HfSi2O6 (100) in C2/c, monoclinic (from the bulk band edges) was studied in ML-DFT (r2SCAN), where its ionization energy equals 8.74 eV.
The (102) surface of Zr2GeO6 in P42/nmc (from the bulk band edges) was studied in ML-r2SCAN+rVV10, where its ionization energy equals 7.70 eV.
Zn2Si5O12 (120) in P2, monoclinic (from the bulk band edges) was studied in ML-hybrid DFT (HSE06), where its ionization energy equals 9.01 eV.
Within ML-DFT (r2SCAN), the (001) surface of Ba4Y3In3Sb2O8 in P21/m (from the bulk band edges) is found to have an ionization energy of 2.60 eV.
A (130)-oriented surface of MnFe2O4 (Mn ferrite) in Cmcm, orthorhombic (from the bulk band edges) was studied in ML-r2SCAN+U, where its ionization energy equals 4.67 eV.
Within ML-DFT (r2SCAN), La4N2S3 (101) in Pnnm, orthorhombic (from the bulk band edges) is found to have an ionization energy of 4.62 eV.
Within ML-hybrid DFT (HSE06), BaSnWO6 (11-20) in P312, trigonal (from the bulk band edges) is found to have an ionization energy of 8.27 eV.
BaSeCN (120) in Pnma, orthorhombic (from the bulk band edges) was studied in ML-r2SCAN+rVV10, where its ionization energy equals 5.17 eV.
Within ML-hybrid DFT (HSE06), a (32-51)-oriented surface of YI3 (yttrium(III) iodide) in R-3, rhombohedral (from the bulk band edges) is found to have an ionization energy of 7.12 eV.
Ba4AlTaO8 (010) in Cmmm, orthorhombic (from the bulk band edges) was studied in ML-r2SCAN+U, where its ionization energy equals 3.19 eV.
A (001)-oriented surface of LaYO3 (lanthanum yttrium oxide) in Pnma, orthorhombic (from the bulk band edges) was studied in ML-DFT (r2SCAN), where its ionization energy equals 5.33 eV.
Within ML-hybrid DFT (HSE06), the (11-2) surface of Ba3Yb2In4Ag12Se17 in P21/c (from the bulk band edges) is found to have an ionization energy of 5.11 eV.
triclinic CaGe2O5 (010) (from the bulk band edges) was studied in ML-hybrid DFT (HSE06), where its ionization energy equals 8.27 eV.
SrLa2Ga2O7 (107) in I4/mmm, tetragonal (from the bulk band edges) was studied in ML-DFT (r2SCAN), where its ionization energy equals 5.28 eV.
Within ML-hybrid DFT (HSE06), Co2(VO4)Cl (100) in P2_1/m, monoclinic (from the bulk band edges) is found to have an ionization energy of 7.96 eV.
Within ML-DFT (r2SCAN), Cu2PbSnS4 (102) in I-42m, tetragonal (from the bulk band edges) is found to have an ionization energy of 5.07 eV.
Ca2NiTa2O8 (100) in C2/c, monoclinic (from the bulk band edges) was studied in ML-hybrid DFT (HSE06), where its ionization energy equals 6.08 eV.
Within ML-r2SCAN+rVV10, the (112) surface of S12H22BaO14 in C2/c (from the bulk band edges) is found to have an ionization energy of 5.93 eV.
Within ML-r2SCAN+rVV10, the (001) surface of KBN6H3Cl5 in P21 (from the bulk band edges) is found to have an ionization energy of 7.12 eV.
The (001) surface of Sc2Mo3O12 in C2/c (from the bulk band edges) was studied in ML-DFT (r2SCAN), where its ionization energy equals 8.50 eV.
ScFeSe3 (0001) in R-3, rhombohedral (from the bulk band edges) was studied in ML-hybrid DFT (HSE06), where its ionization energy equals 6.50 eV.
Ag5Se2IO9 (0001) in P312, trigonal (from the bulk band edges) was studied in ML-DFT (r2SCAN), where its ionization energy equals 5.63 eV.
Bi2CuF8 (11-1) in C2/m, monoclinic (from the bulk band edges) was studied in ML-hybrid DFT (HSE06), where its ionization energy equals 8.44 eV.
Within ML-hybrid DFT (HSE06), NaTbTe2S6 (0001) in P31m, trigonal (from the bulk band edges) (remark: 4f levels left out) is found to have an ionization energy of 5.81 eV.